Approximate values: calculated results with some random noise added.

With exchange and correlation described by approximate r2SCAN, the (+/-) level relative to the valence band maximum for the H_i-C_O complex in monoclinic Ga2O3 is about 1.6 eV.
The (0/2-) level relative to the valence band maximum obtained with approximate r2SCAN for the Y_Zr-La_Zr complex in monoclinic ZrO2 (P2_1/c) is about 0.7 eV.
The approximate r2SCAN functional places the (-/2-) level relative to the valence band maximum for the In_Ge-Ga_Ge complex in Ge at about 0.42 eV.
Our approximate r2SCAN estimate of the (+/0) level relative to the valence band maximum for the Zr_Hf-Mg_Hf complex in ferroelectric orthorhombic HfO2 (remark: the host may rearrange around Mg_Hf–Zr_Hf(+1)) is about 0.16 eV.
Checked the approximate r2SCAN (-/3-) level relative to the valence band maximum for Ca on Hf's site next to Lu on Hf's site in monoclinic HfO2 (P21/c) (remark: the host may rearrange around Ca_Hf–Lu_Hf(-1)) and got about 1.01 eV.
With exchange and correlation described by approximate HSE06, the (+/0) level relative to the valence band maximum for the V_Be-V_Be complex in wurtzite BeO (remark: v_Be–v_Be(+1) can rearrange into a lower defect; the host may rearrange around v_Be–v_Be(+1); v_Be–v_Be can rearrange into a lower defect) is 0.8 eV.
The approximate PBE0 result for the (2-/3-) level relative to the valence band maximum of the Ti_Al-Ge_Al complex in α-Al2O3 (R-3c) (remark: some electrons of Ge_Al–Ti_Al(-3) may be the host's own) is about 8.29 eV.
The entry for the O_i-Nb_Zr complex in monoclinic ZrO2 (remark: Nb_Zr–O_i(+1) is lower with its parts further apart) records the approximate PBE0 (2+/+) level relative to the valence band maximum as 1.4 eV.
With exchange and correlation described by approximate r2SCAN, the (2-/3-) level relative to the valence band maximum for the V_W-Re_W complex in 2H-WS2 (remark: Re_W–v_W(-3) may not be converged) is about 1.1 eV.
When the Ge_Zr-Al_Zr complex in monoclinic ZrO2 (remark: the host may rearrange around Al_Zr–Ge_Zr(+1); the host may rearrange around Al_Zr–Ge_Zr(+2)) is treated with approximate HSE06, the (2+/+) level relative to the valence band maximum is about 0.63 eV.
If approximate HSE06 is used for Cl on Se's site next to a vacancy of Zn in zinc-blende ZnSe (F-43m) (remark: the host may rearrange around Cl_Se–v_Zn(+1)), the resulting (+/-) level relative to the valence band maximum is 0.5 eV.
For Ge on Si's site next to a vacancy of N in β-Si3N4 (P63/m), the (2-/3-) level relative to the valence band maximum at the approximate PBE0 level of theory is 4.85 eV.
Within approximate r2SCAN, the (-/2-) level relative to the valence band maximum for the F_i-F_i complex in GaN comes to 1.46 eV.
Applied to the S_N-Li_Ga complex in GaN, approximate r2SCAN gives the (+/0) level relative to the valence band maximum as -0.49 eV.
The value we adopt for the approximate r2SCAN (2+/0) level relative to the valence band maximum of V_O in zircon (ZrSiO4) is 2.5 eV.
[approximate HSE06] The (0/-) level relative to the valence band maximum for the Y_Zr-Al_Si complex in ZrSiO4 (I4_1/amd) is about 0.42 eV.
In the approximate r2SCAN description of the O_C-Mg_C complex in diamond (C), the (+/0) level relative to the valence band maximum is 1.03 eV.
